Estimates from a network trained on simulations for possibly hypothetical materials (not simulated directly).

(105) YIr2Si2 surface (I4/mmm)
functional: ML-r2SCAN
electron work function: 3.95 eV

BaPb2IF5 (P4/nmm)
functional: ML-r2SCAN
static dielectric constant: 24.1

SrSbS2Cl (P21/m)
functional: ML-r2SCAN+rVV10
effective mass of holes: 0.76 m_0

(0001) Cd5Ga4 surface (P-3m1)
functional: ML-r2SCAN
H adsorption energy (r2SCAN): 0.53 eV

Fe(110) coating on SrMoO4(001)
functional: ML-r2SCAN+rVV10 with HSE06 band edges
Schottky barrier Φ_n: 0.86 eV

rubidium peroxide (P-62m)
functional: ML-r2SCAN and r2SCAN+rVV10
ε_∞: 2.53

LaHfAl3CuRu4 (P-3m1)
functional: ML-r2SCAN
incompressibility: 134 GPa

(001) Co2Au(AsO4)2 surface (C2/m)
functional: ML-r2SCAN
F adsorption energy (r2SCAN): 0.91 eV

Al0.125Ga0.875As0.5625Sb0.4375/In0.3125Ga0.6875As0.1875Sb0.8125 on InAs(001)
functional: ML-HSE06+SOC
remark: this method failed a lab check
valence band offset E_v(first layer) − E_v(second layer): -0.16 eV

amorphous SiO2/HfO2 with an oxide layer of 50% Lu and 50% Tl
functional: ML-r2SCAN
remark: a learned potential made the glass; this method failed a lab check; the HfO2 is largely crystalline
Vth change: -0.742 V

amorphous Fe0.58Ga0.08B0.34
functional: ML-r2SCAN
remark: a learned potential made the glass
volumetric mass density: 7.07 g/cm³

amorphous Zn0.81P0.19O1.29
functional: ML-r2SCAN+rVV10
remark: a learned potential made the glass
volumetric mass density: 4.80 g/cm³

Co3In2O4 (P-3m1)
functional: ML-r2SCAN
formation enthalpy: -1.04 eV atom⁻¹

NaCu3As3 (P2/c)
functional: ML-r2SCAN+rVV10
G-modulus: 20.8 GPa

film of Nb5Se4(110) (I4/m) on GeO2(110) (P42/mnm), lattice match 4
functional: ML-r2SCAN+rVV10
remark: this method failed a lab check
W_sep: 0.99 J/m^2

Ca2Hf2Zr5C4N5 (R3m)
functional: ML-r2SCAN
formation enthalpy: -1.47 eV atom⁻¹

Y2Mg2Cu (Ibam)
functional: ML-r2SCAN
incompressibility: 48.4 GPa

Rb2Ac3SnI11Cl2 (P1)
functional: ML-r2SCAN+rVV10
G-modulus: 6.0 GPa

Nb2SnSe6 (P-3m1)
functional: ML-r2SCAN+rVV10
formation enthalpy: -0.75 eV atom⁻¹

LuSi/c-BN(110) metal-semiconductor junction
functional: ML-r2SCAN
energy per unit interface area: 2.77 J/m^2

Pb(001) coating on CaF2(111)
functional: ML-r2SCAN+rVV10 with HSE06 band edges
Schottky barrier Φ_n: 3.69 eV

Zn5MgTe6 (C2/m), Cu dopant on a Zn site
functional: ML-r2SCAN+rVV10 with HSE06 band edges
remark: further charges may be stable
(−/0) defect level above the top of the valence band: 0.19 eV

BaCaMgSbP (Cmc21)
functional: ML-r2SCAN+rVV10
incompressibility: 41.5 GPa

amorphous Ga0.84Mg0.1Ca0.06O1.42
functional: ML-r2SCAN
remark: a learned potential made the glass
total dielectric constant (electronic + ionic): 11.2